At the ML model of an optimally tuned hybrid with spin-orbit coupling level, orthorhombic RbNa₃Li₈Ag₄S₈ (space group Cmc2₁, orthorhombic) shows a predicted band gap of 3.4 eV.
At the ML-HSE06 hybrid DFT level, phenanthrene (C₁₄H₁₀) shows a predicted band gap of 3.5 eV.
According to ML-HSE06 hybrid DFT, BaCuScTe3 (space group P-1) has a predicted band gap of 0.9 eV.
At the ML-HSE06 hybrid DFT level, cubic Bi₂Mg₉Te₆ (space group I2₁3, cubic) shows a predicted band gap of 2.0 eV.
According to ML-HSE06 hybrid DFT, rhombohedral Fe₂NiAgO₄ (space group R3̄m, rhombohedral) has a predicted band gap of 0.1 eV.
According to ML-HSE06 hybrid DFT, HfGeSe3 (space group P21/m) has a predicted band gap of 0.8 eV.
According to ML-HSE06 hybrid DFT, monoclinic Li₂ScIO₆ (space group P2₁/c, monoclinic) has a predicted band gap of 4.7 eV.
At the ML-HSE06 hybrid DFT level, tetragonal Y₂BiGe (space group P4/nmm, tetragonal) shows a predicted band gap of 0.0 eV.
At the ML-HSE06 hybrid DFT level, orthorhombic Ca₃Ni₄As₄ (space group Pmmm, orthorhombic) shows a predicted band gap of 0.0 eV.
At the ML-HSE06 hybrid DFT level, Ga7Al24WN32 (space group P1) shows a predicted band gap of 1.6 eV.
At the ML-HSE06 hybrid DFT level, hexagonal BaCdOTe (space group P6₃mc, hexagonal) shows a predicted band gap of 2.6 eV.
According to ML-G0W0 with spin-orbit coupling, tetragonal Ra₂Cu₄Se₃S (space group I4/mmm, tetragonal) has a predicted band gap of 1.3 eV.